Output of a DFT surrogate (not calculations).

(20-1) CuPtSe4 surface (space group P2/m, monoclinic)
functional: ML-r2SCAN+D4
surface energy: 0.32 J/m2

TaGaC (space group P4/nmm, tetragonal), V(C)⁰ center, C-rich limit
functional: ML-DFT (r2SCAN)
defect formation energy: 0.67 eV

(0001) ordered Sn0.25Ge0.75TeS3 surface (space group P31m, trigonal), from the bulk band edges
functional: ML-r2SCAN+rVV10
ionization energy: 5.81 eV

(103) MgBeZn2Ge4As4P4 surface (space group I-4, tetragonal)
functional: ML-RPBE
adsorption energy of H by RPBE: -0.25 eV

C14H11F6N2OP (space group P-1, triclinic)
functional: ML-DFT (r2SCAN)
electronic permittivity by r2SCAN: 2.67

Cu4B11O20F (space group Cmc21, orthorhombic)
functional: ML-DFT (r2SCAN)
electronic permittivity by r2SCAN: 3.24

(102) ordered InAs0.5P0.5 surface (space group I-42d, tetragonal), from the bulk band edges
functional: ML-hybrid DFT (HSE06)
ionization energy: 5.37 eV

LiTlY2S4 (space group Cmcm), Y on Li's site
functional: ML-r2SCAN with HSE06 band edges
remark: further charges may be stable
transition level above valence band (+1/0): 2.30 eV

Ni (001)/BP (110)
functional: ML-r2SCAN+rVV10 with HSE06 band edges
electron barrier: 1.40 eV

(001) YNiPdSi2 surface (space group I-4m2, tetragonal)
functional: ML-DFT (r2SCAN)
work function: 2.82 eV

BaPrCuSe3 (space group Pnma), (101) surface
functional: ML-r2SCAN+rVV10
remark: 4f levels left out
ionization energy: 4.87 eV

a-Si0.46Ti0.28Mg0.26O1.74
functional: ML-hybrid DFT (HSE06)
remark: a learned potential made the glass
estimated gap with tail states: 4.44 eV

Cd (10-10)/1L-PtS2 contact
functional: ML-r2SCAN+rVV10 with HSE06 band edges
remark: this method failed a lab check
electron barrier: 0.72 eV

interface of Al0.25Ga0.75N with In0.1875Al0.8125N, coherently strained to (0001)-oriented GaN
functional: ML-HSE06 + SOC
remark: this method failed a lab check
hole barrier from the first layer into the second: 0.11 eV

Rb2LiAmInCl7 (space group P1)
functional: ML-r2SCAN+rVV10
hole mass: 6.9 m_e

Mg2ReCClO7 (space group R-3, rhombohedral)
functional: ML-r2SCAN, quasi-harmonic to first order
mean linear thermal expansion at 300 K by r2SCAN: 14.2 10⁻⁶/K

AuIn2 (111)/1L-h-BN contact
functional: ML-r2SCAN+rVV10 with HSE06 band edges
remark: this method failed a lab check
electron barrier: 2.69 eV

Fe(110) on Zr-ended SrZrO3(101) (orthorhombic perovskite structure)
functional: ML-r2SCAN+rVV10 with HSE06 band edges
electron barrier: 1.85 eV

NbNi3 on CdS(10-10)
functional: ML-r2SCAN with HSE06 band edges
remark: this method failed a lab check
electron barrier: 0.19 eV

V3Te4Se2 (space group C2/m, monoclinic)
functional: ML-r2SCAN+rVV10
bulk modulus: 34.6 GPa

monolayer MoSSe (Se side down) on Ni(111)
functional: ML-r2SCAN+rVV10
unrelaxed work of separation: 1.20 J/m²

Nb3Ag (space group P42/n)
functional: ML-DFT-PBEsol
bulk modulus: 165 GPa

a-Ge23S18Sb59
functional: ML-r2SCAN+rVV10
remark: a learned potential made the glass
density: 5.42 g/cm³

InGa3As4 (space group P-43m), Mg on In's site, in the growth that favours it most
functional: ML-r2SCAN+rVV10 with HSE06 band edges
remark: further charges may be stable
formation energy with Fermi level in mid gap: 0.40 eV